Approximate values from a learned model for possibly hypothetical materials.

ML-HSE06 hybrid DFT gives CaGe(PmF4)H3 (space group R-3) (remark: 4f levels left out) a predicted band gap of 4.06 eV.

ML-r²SCAN+rVV10 gives amorphous Sc2O3-TiO2-HfO2 (molar ratio 49.3:32.8:17.9) (remark: a learned potential made the glass) a density of 4.70 g/cm³.

ML-HSE06 + SOC gives In0.1875Ga0.8125As0.0625Sb0.9375/AlAs0.3125Sb0.6875 on InP(001) (remark: this method failed a lab check) a hole barrier from the first layer into the second of 0.75 eV.

ML-r²SCAN+rVV10 predicts that Hf3Cs2O8 (space group P4_2/nmc) has a bulk modulus of 85 GPa.

ML-r2SCAN meta-GGA predicts that Ni2GaAl3 (space group P-4m2) has a formation energy of -0.46 eV/atom.

ML-r²SCAN+rVV10 predicts that PbTiO3(100) (P4mm) with a NbTe4(100) (P4/mcc) overlayer (remark: this method failed a lab check) has a work of separation of 0.36 J/m².

ML-HSE06 hybrid DFT predicts that SbN (space group P3m1) has a predicted band gap of 1.32 eV.

ML-r²SCAN+rVV10 predicts that InGaSb2(100) (P-4m2) [zincblende (110)] with a Mg2PN3(100) (Cmc2_1) overlayer (remark: this method failed a lab check) has a work of separation of 0.48 J/m².

an ML model of a learned potential predicts that amorphous Si0.9Al0.1O1.37N0.39 has a density of 2.48 g/cm³.

ML-r2SCAN meta-GGA gives Fe14CaGe (space group Cmmm) a shear modulus of 59 GPa.

ML-r2SCAN meta-GGA predicts that Si and Ga on each other's sites in La3GaSi3 (space group Imm2) (charge: 0) has an energy to exchange two nearby atoms of 0.15 eV.

an ML model of the study of adsorption in HSE06 (starting from r²SCAN's structures) gives WVAl5Ti2Nd(010) (space group Cm) an adsorption energy of OH by HSE06 of -2.01 eV.

ML-r²SCAN+rVV10 with HSE06 band edges predicts that the Cl_O defect in CdZnO2 (space group Pna2_1) (optimal growth conditions for forming the defect) (remark: further charges may be stable) has a formation energy with Fermi level in mid gap of -0.55 eV.

ML-r2SCAN meta-GGA gives NaP5 (space group Pna2_1) an electronic permittivity of 7.92.

ML-r²SCAN+rVV10 gives CHKAs4O (space group P21/c) an electron effective mass of 0.87 m_e.

ML-r2SCAN meta-GGA gives Cd2Nb2O7 (space group Ima2) a hole mass of 2.81 m_e.

ML-r2SCAN meta-GGA predicts that RbBi7S (space group P-3m1) has a bulk modulus of 21.9 GPa.

ML-r2SCAN meta-GGA gives Ag6LaSr5 (space group Immm) a plasma frequency of 3.95 eV.

an ML model of a learned potential predicts that amorphous Si52Mg33Ti15 oxynitride with 15% N has a density of 2.79 g/cm³.

an ML model of the study of a defect (r²SCAN, against HSE06's band edges) predicts that the H_i defect in Al8SbAs7 (space group F-43m) (remark: further charges may be stable) has a defect's formation energy in mid-gap, under the growth that favours it of 1.81 eV.

ML-r2SCAN meta-GGA predicts that the Nd–Ca antisite pair in AlNdCaO4 (space group Pnma) (charge: 0) has an energy to exchange two nearby atoms of 0.58 eV.

ML-r²SCAN+rVV10 gives amorphous TiO2-GeO2-La2O3-Al2O3 (molar ratio 62.5:23.9:6.8:6.8) (remark: a learned potential made the glass) a density of 4.29 g/cm³.

ML-r2SCAN meta-GGA predicts that Li2NiGa (space group F-43m) has a predicted band gap of 0.00 eV.

ML-r2SCAN meta-GGA predicts that In2Ca3N4(100) (space group C2/c) has a surface energy of 1.06 J/m2.